{"compound": "cubic Ge(100) grown on tetragonal ThOTe(001)", "method": "ML-r2SCAN+rVV10", "remark": "this method failed a lab check", "work per unit area to separate the interface into two free surfaces [J m⁻²]": 0.60}
{"compound": "ZrRuSi deposited on InAlP₂(110)", "method": "ML-DFT-r2SCAN", "interfacial energy per unit area (γ_int) [J m⁻²]": 0.70}